Estimated by a model fitted to DFT

With ML-estimated r²SCAN+rVV10, we obtain for TaN(100) [Fm3̄m] with a NiMnSb(100) [F4̄3m] overlayer a work of separation per unit area of 2.28 J m-2.
With ML-estimated r²SCAN+rVV10, we obtain for CaCd₂P₂(101̄1) [P3̄m1] with a Ta₂Ni(110) [I4/mcm] overlayer (remark: this method failed a lab check: work of separation) a work of separation per unit area of 2.73 J m-2.
With ML-estimated r²SCAN+rVV10, we obtain for I4/mcm Ta2Ni(101) on Pm-3m CoAl(100) a work of separation per unit area of 5.94 J m-2.
Calculations on NaHoS₂(101̄4) [R3̄m] with a NaTmS₂(101̄4) [R3̄m] overlayer with ML-estimated r²SCAN+rVV10 yield a work of separation per unit area of 1.31 J m-2.
Calculations on Sn(101) [I4₁/amd] with a TiGa₃(001) [I4/mmm] overlayer with ML-estimated r²SCAN+rVV10 yield a work of separation per unit area of 1.79 J m-2.
Calculations on R-3m PtTe(0001) on P63/mmc ScTe(10-10) with ML-estimated r²SCAN+rVV10 yield a work of separation per unit area of 0.45 J m-2.
Calculations on NdZn(111) [Pm3̄m] with an YAg(110) [Pm3̄m] overlayer with ML-estimated r²SCAN+rVV10 yield a work of separation per unit area of 2.08 J m-2.
Calculations on Pm-3m PdCu3(100) on P-6m2 LiPd(10-11) with ML-estimated r²SCAN+rVV10 yield a work of separation per unit area of 3.02 J m-2.
With ML-estimated r²SCAN+rVV10, we obtain for CaPdF₆(011̄2) [R3̄] with an AlGaN₂(100) [Pmc2₁] [wurtzite (11-20)] overlayer a work of separation per unit area of 2.62 J m-2.
With ML-estimated r²SCAN+rVV10, we obtain for LaRh(010) [Cmcm] with a Co₂FeAl(110) [Fm3̄m] overlayer a work of separation per unit area of 2.59 J m-2.
With ML-estimated r²SCAN+rVV10, we obtain for Ir(001) on top of Hf-ended SrHfO₃(101) (remark: this method failed a lab check: a work of adhesion's change between two substrates) an interface separation energy of 1.93 J m-2.
With ML-estimated r²SCAN+rVV10, we obtain for Immm K2PtS2(001) on Pca21 HfO2(100) a work of separation per unit area of 0.42 J m-2.
With ML-estimated r²SCAN+rVV10, we obtain for Cu₃Au(111) on top of Si-ended Ti₃SiC₂(0001) (remark: this method has passed no lab check, and failed one on pairs that react) an interface separation energy of 2.96 J m-2.
Calculations on Zr₃Al₃C₅(0001) [P6₃/mmc] with an YB₆(111) [Pm3̄m] overlayer with ML-estimated r²SCAN+rVV10 yield a work of separation per unit area of 2.16 J m-2.
Calculations on Cu(100) [Fm3̄m] with a Ti₂Se(110) [Pnnm] overlayer with ML-estimated r²SCAN+rVV10 yield a work of separation per unit area of 2.79 J m-2.
With ML-estimated r²SCAN+rVV10, we obtain for P21/c MoO2(100) on P21/c Bi2O3(010) (remark: this method failed a lab check: work of separation) a work of separation per unit area of 0.77 J m-2.
Calculations on P21/m ZrTe3(001) on Pnma TiB(001) with ML-estimated r²SCAN+rVV10 yield a work of separation per unit area of 1.81 J m-2.
With ML-estimated r²SCAN+rVV10, we obtain for Nb₆C₅(111̄) [C2/m] with a Fe₃Al₂Si₄(001) [Cmcm] overlayer a work of separation per unit area of 4.07 J m-2.
With ML-estimated r²SCAN+rVV10, we obtain for P2/c GdTaO4(001) on Pm-3m LaAlO3(100) a work of separation per unit area of 2.4 J m-2.
Calculations on ZnO(112̄0) [P6₃mc] with an YGe(001) [Cmcm] overlayer with ML-estimated r²SCAN+rVV10 (remark: this method failed a lab check: work of separation) yield a work of separation per unit area of 1.91 J m-2.
Calculations on Ca₃SnO(110) [Pm3̄m] with an Ag(110) [Fm3̄m] overlayer with ML-estimated r²SCAN+rVV10 (remark: this method failed a lab check: work of separation) yield a work of separation per unit area of 1.56 J m-2.
With ML-estimated r²SCAN+rVV10, we obtain for Pm-3m YbIn(100) on Pmc21 InGaN2(010) [wurtzite (10-10)] (remark: this method failed a lab check: work of separation) a work of separation per unit area of 2.29 J m-2.
Calculations on NaH(100) [Fm3̄m] with a TaAs₂(201̄) [C2/m] overlayer with ML-estimated r²SCAN+rVV10 (remark: this method failed a lab check: work of separation) yield a work of separation per unit area of 0.48 J m-2.
With ML-estimated r²SCAN+rVV10, we obtain for NbSe₂(0001) [P6₃/mmc] with a Zr₅Te₄(110) [I4/m] overlayer a work of separation per unit area of 1.05 J m-2.
With ML-estimated r²SCAN+rVV10, we obtain for I41/amd WB(001) on P3121 IrGe4(0001) a work of separation per unit area of 2.75 J m-2.
With ML-estimated r²SCAN+rVV10, we obtain for Ca₂ZnN₂(001) [I4/mmm] with a Ni₃C(112̄3) [R3̄c] overlayer (remark: this method failed a lab check: work of separation) a work of separation per unit area of 2.32 J m-2.
With ML-estimated r²SCAN+rVV10, we obtain for Sm(0001) [P6₃/mmc] with a HfSiS(001) [P4/nmm] overlayer a work of separation per unit area of 1.89 J m-2.
With ML-estimated r²SCAN+rVV10, we obtain for SnO₂(110) [P4₂/mnm] with an InSb(100) [F4̄3m] overlayer a work of separation per unit area of 1.09 J m-2.
With ML-estimated r²SCAN+rVV10, we obtain for Ru(0001) on top of PbF₂(110) (remark: this method failed a lab check: a work of adhesion's change between two substrates) an interface separation energy of 0.93 J m-2.
Calculations on BaAg₅(101̄0) [P6/mmm] with a PtSi(100) [Pnma] overlayer with ML-estimated r²SCAN+rVV10 yield a work of separation per unit area of 2.38 J m-2.
With ML-estimated r²SCAN+rVV10, we obtain for AlNbO₄(001) [C2/m] with a ScSi(111) [Cmcm] overlayer (remark: this method failed a lab check: work of separation) a work of separation per unit area of 0.79 J m-2.
With ML-estimated r²SCAN+rVV10, we obtain for KErS₂(0001) [R3̄m] with an YGe₃(001) [Cmcm] overlayer (remark: this method failed a lab check: work of separation) a work of separation per unit area of 0.31 J m-2.